Machine-learning estimates for real and hypothetical materials (not first-principles results)

ML-r2SCAN+rVV10 predicts that the (110) LaCa₃Si₂As₅ surface (Pc, No. 7) has a half the trace of the surface stress tensor (tensile positive) of 0.62 N/m.

ML-r2SCAN+rVV10 gives the (211̄) Sn₂H₃CAsO₃Cl₂ surface (P1̄, No. 2) a half the trace of the surface stress tensor (tensile positive) of 0.03 N/m.

ML-r2SCAN+rVV10 gives the (011̄8) TmRbS₂ surface (R3̄m, No. 166) a half the trace of the surface stress tensor (tensile positive) of 0.50 N/m.

ML-r2SCAN meta-GGA gives the (100) surface of Pb5O6 (C2/m) a half the trace of the surface stress tensor (tensile positive) of 0.32 N/m.

ML-r2SCAN+rVV10 gives the (100) TlKC₆Br₃F₅ surface (P2₁, No. 4) a half the trace of the surface stress tensor (tensile positive) of 0.05 N/m.

ML-r2SCAN+rVV10 predicts that the (001) Tl₁₀Cs₅S₆I₃ surface (P2₁/m, No. 11) has a half the trace of the surface stress tensor (tensile positive) of 0.06 N/m.

ML-r2SCAN meta-GGA gives the (130) surface of Al3PdSi3 (Cmcm) a half the trace of the surface stress tensor (tensile positive) of 1.70 N/m.

ML-r2SCAN meta-GGA gives the (001) surface of MnPbSb2O8 (Cmmm) a half the trace of the surface stress tensor (tensile positive) of 0.91 N/m.

ML-r2SCAN meta-GGA gives the (110) surface of SrHf2O5 (C2/c) a half the trace of the surface stress tensor (tensile positive) of 0.97 N/m.

ML-r2SCAN meta-GGA gives the (001) Nb₃O₄ surface (Immm, No. 71) a half the trace of the surface stress tensor (tensile positive) of 1.24 N/m.

ML-r2SCAN meta-GGA predicts that the (223̄) MnZnF₆ surface (C2, No. 5) has a half the trace of the surface stress tensor (tensile positive) of 0.27 N/m.

ML-r2SCAN meta-GGA predicts that the (011) Ni₅LaSi₂ surface (Immm, No. 71) has a half the trace of the surface stress tensor (tensile positive) of 1.49 N/m.